Values estimated by a neural network for materials that may not exist (not first-principles results).

ML-DFT (PBEsol) run on orthorhombic Zr6Co5Ir in Cmmm finished: bulk resistivity at room temperature = 30.0 micro-ohm cm
ML-r2SCAN meta-GGA run on trigonal CaY3O2C2 in P3m1 finished: K0 = 116 GPa
ML-r2SCAN meta-GGA run on orthorhombic MnNiZn in Imm2 finished: K0 = 136 GPa
ML-HSE06 + spin-orbit coupling run on In0.1875Ga0.8125As0.1875Sb0.8125/GaSb0.25As0.75 heterostructure (substrate: InAs(001)) (remark: this method failed a lab check) finished: conduction-band edge of GaAs0.75Sb0.25 above that of In0.1875Ga0.8125As0.1875Sb0.8125 = -0.34 eV
ML-r²SCAN+U run on orthorhombic CaVOF4(010) surface in Fdd2, from the bulk band edges finished: VBM depth below vacuum = 6.65 eV
ML-r²SCAN+rVV10 run on Fm-3m NaBr(110) on I-4 Cu2ZnSnS4(100) (remark: this method failed a lab check) finished: ideal work of separation (W_sep) = 0.31 J m⁻²
ML-HSEsol run on monoclinic GdLuO3 in P21/c (remark: without LO-TO splitting) finished: maximum zone-center phonon frequency (no LO-TO splitting) = 649 cm-1
ML-r²SCAN+rVV10 run on rhombohedral AcAlH6(11-20) surface in R-3m finished: E_surf = 0.67 J m⁻²
ML-r²SCAN on a learned potential's paths run on ScNiCu in Pnma, Ni migration by the vacancy mechanism, path: the easiest finished: Em = 0.85 eV
ML-r2SCAN meta-GGA run on monoclinic Y5Pd2 in C2/c finished: Drude plasma frequency = 1.72 eV
ML-r²SCAN with hybrid band edges run on amorphous Hf0.6Sc0.4O1.8 gate dielectric on GaN (remark: a learned potential made the glass; this method failed a lab check) finished: electron injection barrier = 1.82 eV
ML-r²SCAN, quasi-harmonic to first order run on tetragonal MgHgGe2As4 in I-4 finished: αV/3 at 300 K (r2SCAN) = 6.3 ppm/°C
ML-r²SCAN+rVV10 run on Pt (111)/WSe2 monolayer junction finished: unrelaxed W_sep = 0.94 J m⁻²
ML-HSE06 hybrid DFT run on monoclinic CsLiPuO3 in P21/m finished: predicted band gap Eg = 2.67 eV
ML-r2SCAN meta-GGA run on LaSi/AlN (000-1) contact finished: interfacial energy γ = 1.65 J m⁻²
ML-r²SCAN+rVV10 run on interface between Pt (111) and Li2SiO3 (100) (lithium metasilicate structure) (remark: this method failed a lab check) finished: separation work = 0.61 J m⁻²
ML-HSE06 hybrid DFT run on BaSb2O6 in Pbam, (010) surface, from the bulk band edges finished: VBM depth below vacuum = 6.81 eV
ML-r2SCAN meta-GGA run on orthorhombic Sc6Ga5Ge in Cmmm, neutral gallium vacancy, Ga-rich regime finished: defect formation energy = 1.15 eV
ML-r²SCAN+U run on monoclinic BaLaMoTcO6 in Pc finished: hole effective mass = 4.0 m₀
ML-r2SCAN meta-GGA run on triclinic Si7Hf15IrO44(AsO4) in P1 finished: K0 = 195 GPa
ML-r2SCAN meta-GGA run on PtVSbS6 in P2/c finished: ΔEf = -0.54 eV atom⁻¹
ML-HSE06 hybrid DFT run on tetragonal RbKNa2S2 in P4mm finished: predicted band gap Eg = 3.53 eV
ML-r²SCAN+rVV10 run on P21/m HfSe3(001) on P-4m2 Si3Ge(112) [diamond structure (110)], fit 4 (remark: this method failed a lab check) finished: ideal work of separation (W_sep) = 0.77 J m⁻²
ML-r2SCAN meta-GGA run on rhombohedral CaZn2O3 in R-3m finished: hole effective mass = 1.63 m₀
ML-r²SCAN+rVV10 run on a-Hf0.79Si0.21O1.714N0.19 (remark: a learned potential made the glass) finished: Young's modulus = 137 GPa
ML-r²SCAN+rVV10 run on bilayer SrAl2Te4 (remark: this method failed a lab check) finished: work of adhesion (Wad) = 0.247 J m⁻²
ML-HSE06 hybrid DFT run on amorphous 65.3Sc2O3·34.7SiO2 (remark: a learned potential made the glass) finished: predicted band gap including tail states = 5.30 eV
ML-r2SCAN meta-GGA run on Sn3SiO8 in P3221 finished: K0 = 19.1 GPa
ML-r2SCAN meta-GGA run on monoclinic Rb3AgH2O2F2 in Cm finished: predicted band gap Eg = 2.78 eV
ML-r²SCAN+rVV10 with HSE06 band edges run on Mg2Sn (111) deposited on BaS3 (100) finished: valence-band edge of Mg2Sn above that of BaS3 = 1.93 eV
ML-r2SCAN meta-GGA run on Cr in Im-3m, dilute Ti solute finished: solution energy E_sol (elemental solute reference) = 0.39 eV
ML-r2SCAN meta-GGA run on LaCu2/Ga2AsP (110) contact finished: interfacial energy γ = -1.10 J m⁻²